Estimated by a model fitted to DFT

Cu3Au(100)/ZrSiS(001)
functional: estimated r2SCAN+rVV10
W_sep: 1.54 J m-2